A Ba-site vacancy in BaSe3O6 (#65) (optimal growth conditions for forming the defect) was studied in ML-r2SCAN with HSE06 band edges (remark: further charges may be stable), where its ΔHf (EF = E_VBM + Eg/2) equals 1.0 eV.
Within ML-r2SCAN meta-GGA, Zr15TcO32 (#1) is found to have an estimated band-gap energy of 2.3 eV.
Within ML-r2SCAN+rVV10, Mg(0001) on Li2O(111) (antifluorite structure) (remark: this method failed a lab check) is found to have a work of separation (WoS) of 0.3 J/m2.
Within ML-r2SCAN meta-GGA, FeCr2N3 (#12) (remark: without LO-TO splitting) is found to have a highest phonon wavenumber at q = 0 (without LO–TO splitting) of 606 cm^-1.
Within ML-r2SCAN meta-GGA, the (101) facet of PrYCu4Ge2 (#62) is found to have an E_surf of 1.2 J/m2.
Within ML-r2SCAN+rVV10, SrNd2Se4 (#122) is found to have a bulk modulus K of 62 GPa.
Within ML-r2SCAN meta-GGA, Y4Zr4Ga12GeAs3Pd4 (#12) is found to have a plasma frequency ωp of 2.7 eV.
Within ML-HSE06 hybrid DFT, F vacancy in Ca7NbSi4O17F (Pc) (remark: further charges may be stable) is found to have a (0/+) thermodynamic transition level above the valence band edge of 4.6 eV.